Learned estimates of DFT results for real and hypothetical materials (not simulated directly):

[ML-r2SCAN+rVV10] Mg₂GaSbSe₅ in P2₁/c, at 300 K: heat-capacity-weighted anharmonic phonon linewidth as a percentage of frequency = 2.64
[ML-DFT-r2SCAN] Ta₅CoSn₂ in P-4m2: TMF = 170 K
[ML-DFT-r2SCAN] ScIrSi in Pnma: imaginary dielectric function ε2 (interband only) at 1.25 eV = 20.9
[ML-DFT-r2SCAN] SrLa₂In₆ in R-3: intensity reflection coefficient at 650 nm = 61.5 %
[ML-r2SCAN with HSE06 band edges] Ba3Te2O9 in P63/mmc, N on O's site, in the growth that favours it most (remark: further charges may be stable): ΔEf(q = +1) with the Fermi energy at the VBM = 3.44 eV
[ML-DFT-r2SCAN] SrAlO(GdO₃) in Pccn: largest gap in the vibrational density of states (VDOS) = 36 cm-1
[ML-DFT-r2SCAN] Ba₂CuScO₄ in P4/mmm: mass density = 5.40 g/cm³
[ML-DFT-r2SCAN] Mn₂CrGa in P4/mmm: imaginary dielectric function ε2 (interband only) at 0.5 eV = 28.7
[ML-DFT-r2SCAN] MgNiVSi₂ in I-4m2: T_lum (film thickness 10 nm) = 25.5 %
[ML-r2SCAN+rVV10] LuYGeAs in R3m: magnetization M = 0.000 Bohr magnetons per atom
[ML-r2SCAN+rVV10] a-Ba₀.₅₉Hf₀.₁₉B₀.₁₇Si₀.₀₅O₁.₃₂₅ (remark: a learned potential made the glass): average bond length d_avg = 2.472 Å
[ML-DFT-r2SCAN] Y2Ni3Ru in R-3m: intensity reflection coefficient at 550 nm = 58.9 %